Estimates from a network trained on simulations for known or invented materials

ML-r2SCAN+rVV10 gives orthorhombic intermetallic Sr<sub>5</sub>Al<sub>2</sub>Bi<sub>6</sub> (Pbam) a bulk elastic modulus of 34.9 GPa. ML-r2SCAN predicts that monoclinic zirconium thallium oxide Zr<sub>6</sub>Tl<sub>5</sub>O (C2/m) has a bulk elastic modulus of 101 GPa. ML-r2SCAN predicts that tetragonal intermetallic LiAu<sub>3</sub>Pd<sub>2</sub> (P4/mmm) has a bulk elastic modulus of 135 GPa. ML-r2SCAN+U gives triclinic titanium tungsten oxide TiW<sub>2</sub>O<sub>6</sub> (P-1) a bulk elastic modulus of 232 GPa. ML-r2SCAN predicts that orthorhombic Ba1 Cu2 K4 Mg1 O6 Ru2 (Amm2) has a bulk elastic modulus of 57 GPa. ML-PBEsol predicts that WOsB2 (Amm2) has a bulk elastic modulus of 357 GPa. ML-r2SCAN+rVV10 predicts that Ra3Tl8GeO9 (R-3m) has a bulk elastic modulus of 35.9 GPa. ML-r2SCAN predicts that hexagonal As3 B3 P3 Sc1 Zn3 (P6<sub>3</sub>mc) has a bulk elastic modulus of 103 GPa. ML-r2SCAN+rVV10 gives orthorhombic As6 Ba16 Cd3 Fe2 Sb6 (Pnma) a bulk elastic modulus of 33.9 GPa. ML-r2SCAN gives monoclinic intermetallic Ba<sub>3</sub>Ag<sub>4</sub>In<sub>2</sub> (C2/m) a bulk elastic modulus of 34.1 GPa. ML-r2SCAN+rVV10 gives orthorhombic Ir2 Pt1 Si3 Sn6 (Pmmn) a bulk elastic modulus of 112 GPa. ML-r2SCAN+U predicts that Cr2Ti5O13 (P-1) has a bulk elastic modulus of 216 GPa. ML-r2SCAN predicts that triclinic gadolinium yttrium oxide Gd<sub>3</sub>Y<sub>5</sub>O<sub>12</sub> (P1) has a bulk elastic modulus of 148 GPa. ML-r2SCAN predicts that MgNbPt2 (Fm-3m) has a bulk elastic modulus of 183 GPa. ML-r2SCAN gives orthorhombic potassium magnesium silicide K<sub>3</sub>MgSi<sub>4</sub> (Pnma) a bulk elastic modulus of 21.0 GPa. ML-r2SCAN gives Ir2PtAl6 (I4/m) a bulk elastic modulus of 164 GPa.